Surrogate-model predictions

ML-r2SCAN+rVV10 run on ScSb(100)/KH(110) junction (remark: this method failed a lab check: work of separation) finished: separation work = 0.56 J/m^2
ML-r2SCAN+rVV10 run on PdAs₂(100)/Dy(0001) junction finished: separation work = 3.11 J/m^2
ML-r2SCAN+rVV10 run on Au(111)/TiSi(110) (FeB structure) stack (remark: this method has passed no lab check, and failed one on pairs that react) finished: ideal work of separation (W_sep) = 2.5 J/m^2
ML-r2SCAN+rVV10 run on I4/mmm Sr4P2O(110) on F-43m NbRuSb(110) finished: separation work = 1.31 J/m^2
ML-r2SCAN+rVV10 run on IrSi(011)/GaP(100) junction (remark: this method failed a lab check: work of separation) finished: separation work = 2.04 J/m^2
ML-r2SCAN+rVV10 run on Ti₂GaN(0001)/RuP₂(010) junction (remark: this method failed a lab check: work of separation) finished: separation work = 5.38 J/m^2
ML-r2SCAN+rVV10 run on Rh(100)/InS(100) junction (remark: this method failed a lab check: work of separation) finished: separation work = 2.4 J/m^2
ML-r2SCAN+rVV10 run on Sb₂S₃(100)/Si(110) junction finished: separation work = 1.18 J/m^2
ML-r2SCAN+rVV10 run on FeAl₆(111)/KYS₂(0001) junction (remark: this method failed a lab check: work of separation) finished: separation work = 0.24 J/m^2
ML-r2SCAN+rVV10 run on Th(110)/PtCoO₂(011̄2) junction finished: separation work = 3.31 J/m^2
ML-r2SCAN+rVV10 run on bcc W(100)/BaGeF₆(011̄2) junction (remark: this method failed a lab check: work of separation) finished: separation work = 1.29 J/m^2
ML-r2SCAN+rVV10 run on WB₂(0001)/Cu₃Al(001) junction finished: separation work = 4.26 J/m^2
ML-r2SCAN+rVV10 run on Ta₂GaC(0001)/ErAuSn(110) junction (remark: this method failed a lab check: work of separation) finished: separation work = 3.34 J/m^2
ML-r2SCAN+rVV10 run on HfS₂(0001)/Te₄O₉(0001) junction finished: separation work = 0.28 J/m^2
ML-r2SCAN+rVV10 run on PtS₂(0001)/GeS(100) junction finished: separation work = 0.36 J/m^2
ML-r2SCAN+rVV10 run on Li₂O(111)/RbTbSe₂(0001) junction finished: separation work = 0.2 J/m^2
ML-r2SCAN+rVV10 run on Rh(111)/TiO₂(101) (anatase structure) stack (remark: this method failed a lab check: a work of adhesion's change between two substrates) finished: ideal work of separation (W_sep) = 1.2 J/m^2
ML-r2SCAN+rVV10 run on P63/m Nb3S4(11-20) on Fd-3m Ge(111) (remark: this method failed a lab check: work of separation) finished: separation work = 0.96 J/m^2
ML-r2SCAN+rVV10 run on Sc₅Si₃(101̄0)/RbLaO₂(101̄4) junction (remark: this method failed a lab check: work of separation) finished: separation work = 1.18 J/m^2
ML-r2SCAN+rVV10 run on Zn(0001)/Sr₃V₂O₈(0001) junction (remark: this method failed a lab check: work of separation) finished: separation work = 0.51 J/m^2
ML-r2SCAN+rVV10 run on Hf(101̄0)/CoPt(001) junction finished: separation work = 5.3 J/m^2
ML-r2SCAN+rVV10 run on P63/mmc LaSeF(0001) on P63/mmc MnTe(0001) finished: separation work = 1.03 J/m^2
ML-r2SCAN+rVV10 run on TiGa₃(101)/YB₁₂(111) junction finished: separation work = 4.01 J/m^2
ML-r2SCAN+rVV10 run on Ta(111)/InSe(0001) [P6₃/mmc] junction (remark: this method failed a lab check: work of separation) finished: separation work = 2.55 J/m^2